Machine-learning estimates, not calculations

Immm Ti3B4(001) on I4/mcm TlSe(100) / ML-r2SCAN+rVV10 (remark: this method failed a lab check: work of separation) / work of separation 2.27 J/m²
LiO (101̄2) on a SrS (100) substrate / ML-r2SCAN+rVV10 / work of separation 0.98 J/m²
Ta₂B (211) on a BaNb₄O₆ (100) substrate / ML-r2SCAN+rVV10 / work of separation 3.34 J/m²
P4/nmm ThOS(001) on P4/nmm LiOH(001) / ML-r2SCAN+rVV10 / work of separation 0.22 J/m²
CoSi₂ (110) on a Rh₂O₃ (010) substrate / ML-r2SCAN+rVV10 (remark: this method failed a lab check: work of separation) / work of separation 3.87 J/m²
Pt (111) on a Sb₂Te₂Se (0001) substrate / ML-r2SCAN+rVV10 (remark: this method failed a lab check: work of separation) / work of separation 1.35 J/m²
Fm-3m YSb(100) on I-4 Ni3P(110) / ML-r2SCAN+rVV10 / work of separation 1.7 J/m²
LaGa₂ (101̄1) on a Li (110) substrate / ML-r2SCAN+rVV10 / work of separation 1.5 J/m²
CoAl (100) on a TiC (100) substrate / ML-r2SCAN+rVV10 / work of separation 4.74 J/m²
Hf (101̄1) on a V₃B₂ (100) substrate / ML-r2SCAN+rVV10 / work of separation 4.89 J/m²
ZrSi₂ (010) on a BiGaO₃ (100) substrate / ML-r2SCAN+rVV10 (remark: this method failed a lab check: work of separation) / work of separation 2.7 J/m²
Nd (0001) on a ZrIr₃ (111) substrate / ML-r2SCAN+rVV10 / work of separation 3.63 J/m²
TaO₂ (110) on a LiF (100) substrate / ML-r2SCAN+rVV10 (remark: this method failed a lab check: work of separation) / work of separation 0.77 J/m²
Al (001)/CrB-type TaB (101) / ML-r2SCAN+rVV10 (remark: this method has passed no lab check, and failed one on pairs that react) / work of separation 3.11 J/m²
CaGeN₂ (100) on a K₂SO₄ (001) substrate / ML-r2SCAN+rVV10 / work of separation 0.75 J/m²
β-Co (110) on a SrSn (010) substrate / ML-r2SCAN+rVV10 / work of separation 1.67 J/m²
V (110)/B-terminated aluminium diboride-type ScB₂ (112̄1) / ML-r2SCAN+rVV10 (remark: this method has passed no lab check, and failed one on pairs that react) / work of separation 5.3 J/m²
NdS (100) on a Cu₃Al (001) substrate / ML-r2SCAN+rVV10 / work of separation 1.69 J/m²
Ca₄P₂O (001) on a Ho₂O₂Se (0001) substrate / ML-r2SCAN+rVV10 / work of separation 0.79 J/m²
ZrB₁₂ (111) on a Nb (110) substrate / ML-r2SCAN+rVV10 / work of separation 5.99 J/m²
HoTl (100) on a V (100) substrate / ML-r2SCAN+rVV10 / work of separation 3.17 J/m²
NbP (101) on an YOF (011̄2) substrate / ML-r2SCAN+rVV10 (remark: this method failed a lab check: work of separation) / work of separation 0.92 J/m²
Co₂B (211) on a TbAs (100) substrate / ML-r2SCAN+rVV10 / work of separation 2.31 J/m²
MgV₂O₆ (001) on a tetragonal GeO₂ (101) substrate / ML-r2SCAN+rVV10 / work of separation 1.52 J/m²